Estimates for ideal, clean interfaces

crystal & theory & remark & ideal work of separation [J/m²] \\
\hline
RbLaS₂(10-14) (R-3m) deposited on NbFeSb(110) (F-43m) & ML-predicted r²SCAN+rVV10 & - & 1 \\
PtP₂(110) (Pa-3) deposited on MoS₂(0001) (P6₃/mmc) & ML-predicted r²SCAN+rVV10 & - & 0.32 \\
Pd(111) deposited on rock salt-type BaO(110) & ML-predicted r²SCAN+rVV10 & this method failed a lab check: a work of adhesion's change between two substrates & 1.4 \\
Fm-3m CoSi2(111) on P63/mmc SrCuAs(10-12) & ML-predicted r²SCAN+rVV10 & this method failed a lab check: work of separation & 1.6 \\
WN(0001) (P-6m2) deposited on Na(100) (Im-3m) & ML-predicted r²SCAN+rVV10 & - & 2.8 \\
AlInP₂(100) (P-4m2) [zincblende (110)] deposited on ScAlN₂(110) (Pmc2₁) [wurtzite (10-10)] & ML-predicted r²SCAN+rVV10 & - & 1.37 \\
PrHg(110) (Pm-3m) deposited on CuAlS₂(103) (I-42d) & ML-predicted r²SCAN+rVV10 & this method failed a lab check: work of separation & 1.65 \\
FeGa₃(001) (P4₂/mnm) deposited on PbSe(100) (Fm-3m) & ML-predicted r²SCAN+rVV10 & - & 0.9 \\